Surrogate-model predictions for materials that may not exist (not calculations).

[ML-r²SCAN+rVV10] film of tetragonal NbPd₃ (001) on cubic NiAl (110): contact potential = -0.14 eV